Estimates, from a fitted model

# ML-estimated Debye temperature [kelvin]; ML-estimated mean atomic volume [Å³/atom]; ML-estimated modulus of elasticity [GPa]
TiPdAs, 300 15.4 140
PrCa2Zr, 200 34 36.5
CCr$_6$Ni$_6$, 480 11.1 247
BaCo$_2$B$_9$, 760 9.4 339
Ti6Si5, 600 15.0 255
Yb4Zr3Br6O9, 260 18.3 84
TaTe$_3$, 170 27 55
LuOs$_{0.6}$Fe$_{2.4}$B$_2$, 410 11.6 254
Tm3Cu4B4, 370 13.4 171
Na$_2$PtC$_4$N$_4$, 200 18.1 21.6
YAl4Co, 510 16.9 177
Na$_2$IrS$_3$, 290 18.6 75
Ce$_{0.2}$La$_{1.8}$C$_3$, 330 17.1 111
La$_{0.36}$Eu$_{0.64}$Pd$_3$, 240 17.9 119
Rb2Sm5Zn7, 180 27 39.3
K$_5$Tl$_2$S$_6$, 180 30 24.5
Ni3Sb2, 300 15.4 138
SmTe$_3$, 180 30 59
CoNi$_{1.2}$Cu$_{0.8}$Sb, 320 13.3 155
Al2.66Rh3Ca2B2, 360 16.1 143
C$_6$H$_{11}$SSi (P$\bar{1}$, No. 2), 250 10.7 9.5
In$_{1.7}$Ga$_{0.3}$Te, 160 29 41.4
Ca$_{3.4}$Y$_{0.6}$Bi$_3$, 200 32 58
LaCd$_3$N$_3$, 320 16.0 132
Sc$_3$Fe$_5$O$_{12}$, 610 11.0 201
Ba2AuGa7, 260 22 78
CePt$_2$Al$_7$, 360 17.8 160
TeSe$_2$, 160 28 36.8
PrC2Pb, 220 19.1 86
ZrNi$_2$Pb$_{0.5}$Si$_{0.5}$, 290 14.8 140
Al$_2$Fe$_2$S$_5$, 320 17.9 76
CsSmZnS$_3$, 220 27 46.6